Machine-learning estimates, not calculations

| Crystal | Functional | Remark | Separation work [J m-2] |
|---|---|---|---|
| rhombohedral Ni3C (01-12) deposited on α-Pt2Si (101) | ML-estimated r²SCAN+rVV10 | - | 3.6 |
| bcc Mo (110) deposited on tetragonal HgCdTe2 (112) [zincblende (110)] | ML-estimated r²SCAN+rVV10 | this method failed a lab check: work of separation | 2.1 |
| Fddd TiSi2(001) on Pm-3m YB6(110) | ML-estimated r²SCAN+rVV10 | - | 3 |
| orthorhombic Ta3S2 (010) deposited on rhombohedral LaAlO3 (11-20) | ML-estimated r²SCAN+rVV10 | this method failed a lab check: work of separation | 1.3 |
| bcc Na (111) deposited on trigonal V6C5 (0001) | ML-estimated r²SCAN+rVV10 | - | 1.5 |
| tetragonal Ni2B (110) deposited on tetragonal NbTe4 (100) | ML-estimated r²SCAN+rVV10 | - | 1.9 |
| orthorhombic Co2Si (101) deposited on tetragonal Ti5Se4 (110) | ML-estimated r²SCAN+rVV10 | - | 2.4 |
| P-6m2 LiPd(0001) on P4/mbm Nb3Si2(110) | ML-estimated r²SCAN+rVV10 | - | 3.9 |
| hexagonal Mo2GaC (0001) deposited on perovskite Ti3AlC (111) | ML-estimated r²SCAN+rVV10 | - | 6.1 |
| Fd-3m LaPt2(110) on Pnma NiGe(101) | ML-estimated r²SCAN+rVV10 | - | 3 |
| cubic Mo3Ga (111) deposited on α-MoGe2 (001) | ML-estimated r²SCAN+rVV10 | - | 4.3 |
| Fm-3m LaSe(100) on P63/mmc Re(10-10) | ML-estimated r²SCAN+rVV10 | - | 2.7 |